Machine-learning estimates, not calculations

According to surrogate HSE06, Cd on Sc's site next to Ti on Sc's site in cubic Sc2O3 (Ia-3) has a E_B (neutral) of 3.4 eV.